ML-DFT (r2SCAN) predicts that ZnCeC (P2$_1$2$_1$2$_1$) has a predicted bandgap energy of 0.00 eV.

ML-r²SCAN+D4 gives V$_3$KSSe$_2$ (P2$_1$/m) a rigidity modulus of 19.2 GPa.

ML-DFT (r2SCAN) predicts that Ba9U3GeO20 (C2/m) has an enthalpy of formation of -3.19 eV per atom.

ML-r²SCAN+rVV10 with HSE06 band edges gives monolayer BiOBr on an In(001) electrode (remark: this method failed a lab check) an electron barrier height of -0.38 eV.